Throughout this document, values are a machine-learned model's estimates of what the named functional would produce, not calculations or measurements. Some random noise has been added.

Estimated pair binding energy (> 0 is attractive) for neutral pair from neutral constituents for Cl on O's site next to Re on Al's site in theta-Al2O3 (C2/m) (ML-estimated HSE): about 0.99 eV.
The solute segregation energy (energy with the dopant at its preferred interface site less that with it in the semiconductor) that ML-estimated r²SCAN assigns to interstitial Hf located at the SiGe (100)/CaGe boundary (remark: an idealized interface) is -1.3 eV.
The ML-estimated r²SCAN value of the relaxed separation work (lower of the values for leaving the impurity on the film or on the substrate) for In (101) bonded to HfN (001) with F at a coverage of 1 ML in between (remark: not checked against measurements) is 0.64 J/m2.
In the ML-estimated r²SCAN description of the Pt_i defect at the junction of Gd5Si3 and Ge (111) (remark: an idealized interface), the segregation energy (dopant energy at the best interface site minus that inside the semiconductor) is -4.1 eV.
The pairing energy (> 0 is attractive) for neutral pair from neutral constituents obtained with ML-estimated HSE for Bi on O's site next to Sr on La's site in rhombohedral LaAlO3 (R-3c) is 1.17 eV.
When a complex of a Ta interstitial defect and Si-site Fe in zirconium orthosilicate (ZrSiO4) (I4_1/amd) is treated with ML-estimated HSE, the binding energy E_b (energy released on pairing) for neutral defects is 6.99 eV.
For the interface between Pt (111) and CaF2 (111) containing 9.0e14 atoms/cm² of P (remark: this method failed a lab check: a work of adhesion's change between two substrates), the relaxed film-substrate work of separation expected from ML-estimated r²SCAN+rVV10 is about 0.5 J/m2.
Checked the ML-estimated r²SCAN segregation energy (dopant energy at the best interface site minus that inside the semiconductor) for interstitial Zn sitting between the Sb film and the Si (100) surface (remark: an idealized interface) and got -2.1 eV.
The predicted stepwise interstitial binding energy for a single Ag interstitial added to a complex of one vacancy and three N on adjoining lattice sites in Si (silicon) (remark: all defects neutral), using ML-estimated HSE, is 3.3 eV.
Using ML-estimated HSE, we find that the binding energy (positive if they attract) (between neutral defects) for the Cl–W complex (Cl_Se–W_i) in zinc selenide is about 0.3 eV.
The ML-estimated r²SCAN prediction for the interfacial work of separation of Pt (111) in contact with Ga-terminated Ti2GaC (0001) across an interface containing a sheet density of 1.1e15 F atoms per cm² (remark: not checked against measurements) is about 1.57 J/m2.
For a substitutional antimony atom paired with tantalum in an interstitial position in α-Ge, we find the ML-estimated HSE E_bind (isolated defects minus complex) for neutral pair from neutral constituents to be about 0.5 eV.
The binding energy (energy released when two neutral defects form a neutral pair) that ML-estimated HSE assigns to the nearest-neighbour pair of an extra Au atom on the monolayer and the Fe adatom in ML MoS2 is 2.1 eV.
Density functional theory with ML-estimated HSE puts the E_bind (positive means attraction) for neutral defects for a Bi–Zn defect pair (Bi_C–Zn_Si) in 4H-SiC (#186) at about 4.0 eV.
The ML-estimated HSE value of the binding energy (positive if they attract) (between neutral defects) for Ru in an interstitial position paired with Cu in an interstitial position (Ruᵢ–Cuᵢ) in alpha-aluminum oxide (No. 167) is about -0.2 eV.
The pairing energy for neutral defects (positive means attraction) that ML-estimated HSE assigns to In on Si's site next to N on Ge's site in zinc-blende SiGe (F-43m, an ordered alloy) is 2.3 eV.
